Estimates for ideal, clean interfaces

Formula	Functional	Remark	Work of separation [J/m²]
Ru(0001) on MoSi2(110) (molybdenum disilicide structure)	ML-r2SCAN+rVV10	this method has passed no lab check, and failed one on pairs that react	4.84
cubic Mo3Ga(110) with a tetragonal V8N(100) overlayer	ML-r2SCAN+rVV10	-	5.72
P63/mmc BaNiO3(10-10) on Cmc21 Zn2PN3(100)	ML-r2SCAN+rVV10	-	0.96
rhombohedral LaAlO3(01-12) with a tetragonal ZnGa2Se4(100) overlayer	ML-r2SCAN+rVV10	-	0.35
tetragonal Nb3B2(100) with a hexagonal Ti2GaC(10-10) overlayer	ML-r2SCAN+rVV10	-	2.91
cubic PtP2(100) with a cubic AgBr(100) overlayer	ML-r2SCAN+rVV10	-	1.05
CaF2-type NiSi2(111) with a hexagonal Hf5Ge3(10-10) overlayer	ML-r2SCAN+rVV10	-	3.46
rhombohedral KErS2(10-14) with a rhombohedral Bi2Te3(0001) overlayer	ML-r2SCAN+rVV10	-	0.31